Machine-learning estimates, not calculations

{"formula": "cubic cobalt disilicide (110) on top of tetragonal Rb2HgO2(101)", "xc": "ML-estimated r2SCAN+rVV10", "remark": "this method failed a lab check: work of separation", "interfacial work of separation [J/m^2]": 0.44}
{"formula": "tetragonal Ta5Ge3(110) on top of tetragonal potassium tetrachloropalladate(II) (100)", "xc": "ML-estimated r2SCAN+rVV10", "remark": "this method failed a lab check: work of separation", "interfacial work of separation [J/m^2]": 1.35}
{"formula": "orthorhombic TaNi3(001) on top of hexagonal lithium arsenide (10-10)", "xc": "ML-estimated r2SCAN+rVV10", "remark": "this method failed a lab check: work of separation", "interfacial work of separation [J/m^2]": 1.73}
{"formula": "Pb(111) on BN(0001) (layered boron nitride structure)", "xc": "ML-estimated r2SCAN+rVV10", "remark": "this method failed its lab check", "interfacial work of separation [J/m^2]": 0.32}
{"formula": "cubic Ti3AlN(110) on top of cubic germanium(100)", "xc": "ML-estimated r2SCAN+rVV10", "remark": "this method failed a lab check: work of separation", "interfacial work of separation [J/m^2]": 4.18}
{"formula": "Pm-3m AuZn(110) on Fd-3m LaMg2(110)", "xc": "ML-estimated r2SCAN+rVV10", "interfacial work of separation [J/m^2]": 2.6}
{"formula": "titanium disilicide (021) (Cmcm) on top of rhombohedral sodium yttrium sulfide (0001)", "xc": "ML-estimated r2SCAN+rVV10", "remark": "this method failed a lab check: work of separation", "interfacial work of separation [J/m^2]": 0.4}
{"formula": "tetragonal pentamolybdenum trisilicide (110) on top of cubic argon(111)", "xc": "ML-estimated r2SCAN+rVV10", "remark": "this method failed a lab check: work of separation", "interfacial work of separation [J/m^2]": 0.21}
{"formula": "rhombohedral MgB9N(0001) on top of rhombohedral thallium(I) oxide (0001)", "xc": "ML-estimated r2SCAN+rVV10", "interfacial work of separation [J/m^2]": 0.48}
{"formula": "rhombohedral trinickel diselenide (10-11) on top of cubic LiGa(100)", "xc": "ML-estimated r2SCAN+rVV10", "interfacial work of separation [J/m^2]": 1.64}
{"formula": "cubic gallium arsenide (110) on top of cubic rubidium hexachloroplatinate (110)", "xc": "ML-estimated r2SCAN+rVV10", "interfacial work of separation [J/m^2]": 0.32}
{"formula": "orthorhombic Pd3Te2(010) on top of rhombohedral LaCuO3(10-14)", "xc": "ML-estimated r2SCAN+rVV10", "interfacial work of separation [J/m^2]": 1.32}
{"formula": "tetragonal zinc gallium selenide (100) on top of tetragonal Sr3Ti2O7(001)", "xc": "ML-estimated r2SCAN+rVV10", "interfacial work of separation [J/m^2]": 0.26}
{"formula": "monoclinic Pt3Si(10-1) on top of orthorhombic YGe(001)", "xc": "ML-estimated r2SCAN+rVV10", "interfacial work of separation [J/m^2]": 3.23}
{"formula": "monoclinic indium germanate (010) on top of monoclinic zinc pyrovanadate (021)", "xc": "ML-estimated r2SCAN+rVV10", "interfacial work of separation [J/m^2]": 0.45}
{"formula": "cubic PdCu3(111) on top of hexagonal dihafnium sulfide (0001)", "xc": "ML-estimated r2SCAN+rVV10", "interfacial work of separation [J/m^2]": 4.18}
{"formula": "palladium(001)/Zr-terminated calcium zirconate (010) (orthorhombic perovskite structure) stack", "xc": "ML-estimated r2SCAN+rVV10", "remark": "this method failed a lab check: a work of adhesion's change between two substrates", "interfacial work of separation [J/m^2]": 1.57}
{"formula": "R-3m KPrO2(10-14) on Pnma GeSe(001)", "xc": "ML-estimated r2SCAN+rVV10", "interfacial work of separation [J/m^2]": 0.49}
{"formula": "cubic TmMg(100) on top of cubic dysprosium dihydride (110)", "xc": "ML-estimated r2SCAN+rVV10", "interfacial work of separation [J/m^2]": 1.6}
{"formula": "Fd-3m C(110) on F-43m ZnTe(110)", "xc": "ML-estimated r2SCAN+rVV10", "interfacial work of separation [J/m^2]": 1.61}
{"formula": "Pm-3m BaZrO3(100) on Fm-3m Ba2MgWO6(100)", "xc": "ML-estimated r2SCAN+rVV10", "interfacial work of separation [J/m^2]": 2.7}
{"formula": "Fd-3m HfW2(111) on P212121 GeF2(101)", "xc": "ML-estimated r2SCAN+rVV10", "remark": "this method failed a lab check: work of separation", "interfacial work of separation [J/m^2]": 2.68}
{"formula": "cubic YIr2(110) on top of orthorhombic scandium monogermanide (001)", "xc": "ML-estimated r2SCAN+rVV10", "interfacial work of separation [J/m^2]": 3.91}
{"formula": "orthorhombic Pt2Ge3(001) on top of orthorhombic iridium monosilicide (011)", "xc": "ML-estimated r2SCAN+rVV10", "interfacial work of separation [J/m^2]": 2.94}
{"formula": "titanium disilicide (001) (Fddd) on top of hexagonal hafnium diboride (10-11)", "xc": "ML-estimated r2SCAN+rVV10", "interfacial work of separation [J/m^2]": 3.27}
{"formula": "orthorhombic strontium stannate (010) on top of orthorhombic lead zirconate (001)", "xc": "ML-estimated r2SCAN+rVV10", "interfacial work of separation [J/m^2]": 2.66}
{"formula": "monoclinic vanadium pentoxide (001) on top of orthorhombic Sr3As4(010)", "xc": "ML-estimated r2SCAN+rVV10", "interfacial work of separation [J/m^2]": 1.54}
{"formula": "orthorhombic titanium monoboride (101) on top of orthorhombic Cu2HgSiS4(010)", "xc": "ML-estimated r2SCAN+rVV10", "remark": "this method failed a lab check: work of separation", "interfacial work of separation [J/m^2]": 3.18}
{"formula": "tetragonal yttrium tetraboride (100) on top of tetragonal dihafnium silicide (211)", "xc": "ML-estimated r2SCAN+rVV10", "interfacial work of separation [J/m^2]": 2.86}
{"formula": "bismuth(0001)/barium fluoride (110) (fluorite structure) stack", "xc": "ML-estimated r2SCAN+rVV10", "remark": "this method failed a lab check: a work of adhesion's change between two substrates", "interfacial work of separation [J/m^2]": 0.2}
{"formula": "tetragonal Si3Ge(112) [diamond structure (110)] on top of orthorhombic calcium titanate (001)", "xc": "ML-estimated r2SCAN+rVV10", "interfacial work of separation [J/m^2]": 1.83}
{"formula": "orthorhombic barium germanate (001) on top of trigonal SrMg2Sb2(0001)", "xc": "ML-estimated r2SCAN+rVV10", "interfacial work of separation [J/m^2]": 0.82}